{"compound": "Au(111) on NbSi2(0001) (C40 structure)", "method": "ML-r2SCAN+rVV10", "remark": "this method failed a lab check", "contact angle [degrees]": 0}
{"compound": "InYGeS₄", "space_group": "P2₁", "method": "ML-r2SCAN+rVV10", "vibrational free energy (298 K) [meV/atom]": -22}
{"compound": "SnCaSe₃", "space_group": "Pnma", "method": "ML-r2SCAN+rVV10", "vibrational free energy (50 K) [meV/atom]": 24.4}
{"compound": "PtRuSc₄", "space_group": "P4/mmm", "method": "ML-DFT (r2SCAN)", "Debye temperature [K]": 305}
{"compound": "amorphous Zr59La41 oxide", "method": "ML-r2SCAN+rVV10", "remark": "a learned potential made the glass", "mean bond length [Å]": 2.289}
{"compound": "Sc₆C₂PS₃", "space_group": "C2/m", "method": "ML-rev-vdW-DF2", "magnetic moment [μB/atom]": 0.000}
{"compound": "Fr4Cs2SnBr6Cl4", "space_group": "P1", "method": "ML-r2SCAN+rVV10", "estimated least direct gap [eV]": 2.36}
{"compound": "La₁₂Zr₈Fe₅Ge₃Rh", "space_group": "Immm", "method": "ML-DFT (r2SCAN)", "density [g/cm³]": 6.70}
{"compound": "NiCu₂Hf₆O₁₈", "space_group": "R3", "method": "ML-r2SCAN+U", "universal anisotropy index": 0.32}
{"compound": "B₁₅AsSe₁₆", "space_group": "Cm", "method": "ML-r2SCAN and HSE06", "largest clamped film e31f [C/m²]": 0.215}
{"compound": "GaK₂H₂F₈", "space_group": "P1", "method": "ML-hybrid DFT (HSE06)", "electronic polarisability [Å³ per formula unit]": 10.5}
{"compound": "HgAg₂SiS₃Se", "space_group": "Cm", "method": "ML-r2SCAN+rVV10", "zero point energy [meV/atom]": 34.3}